## RbCaBrCl₂ (P4mm, no. 99)
ML-r2SCAN+rVV10 results
remark: without LO-TO splitting
highest zone-center phonon frequency: 275 cm-1

## single-layer GeSe supported on TiS₂
ML-r2SCAN+rVV10 results
unrelaxed work of separation: 0.4 J/m²

## Al₄Zn₂Se₇S (P-42m, no. 111), chlorine interstitial (Clᵢ)
an ML model of the study of a defect (r2SCAN+rVV10, against HSE06's band edges) results
remark: further charges may be stable
defect's formation energy in mid-gap, under the growth that favours it: 2.0 eV

## cesium monoxide (Cs₂O) (P4₂/mnm, no. 136)
ML-HSE06 results
electronic permittivity: 3.5

## monolayer PbI2 on TiN(110)
ML-r2SCAN+rVV10 results
unrelaxed work of separation: 1.6 J/m²

## TaIr2 (Fd-3m), (100) surface
ML-r2SCAN results
work function: 4.7 eV

## Cr₂Rh₂Fe₃ (C2/m, no. 12)
ML-r2SCAN results
plasma frequency: 3.2 eV

## In0.9375Ga0.0625As/In0.8125Al0.1875As0.125P0.875 on GaAs(001)
ML-HSE06+SOC results
remark: this method failed a lab check
electron barrier from the first layer into the second: 0.7 eV

## amorphous Zn46Ta20Si17In17 oxide
ML-r2SCAN results
remark: a learned potential made the glass
static dielectric constant: 13

## P4/nmm LaSF(001) on P42/mnm NiF2(100)
ML-r2SCAN+rVV10 results
remark: this method failed a lab check
work of separation: 0.9 J/m²

## BaMg₂Sb₂ (P4/nmm, no. 129)
ML-r2SCAN results
predicted band gap: 0.8 eV

## NbCrN–AlN(0001) interface
ML-r2SCAN results
interface energy: 0.7 J/m²

## diamond-type C(111) with a Pb(111) overlayer
ML-r2SCAN+rVV10 with HSE06 band edges results
electron barrier: 3.8 eV

## melt-quenched amorphous Mg₃₆.₄Hf₇.₃Si₁.₈O₅₄.₅
ML-r2SCAN+rVV10 results
remark: a learned potential made the glass
formation energy: -3.1 eV/atom

## YTaO₄(−111) with a Sb(0001) overlayer
ML-r2SCAN+rVV10 results
remark: this method failed a lab check
work of separation: 0.3 J/m²

## InₓGa₁₋ₓP (x = 0.75)/In₀.₀₆₂₅Al₀.₃₁₂₅Ga₀.₆₂₅P heterostructure grown on Si₀.₆₅₆₂₅Ge₀.₂₁₈₇₅Sn₀.₁₂₅(001)
ML-HSE06+SOC results
remark: this method failed a lab check
hole barrier from the first layer into the second: 0.0 eV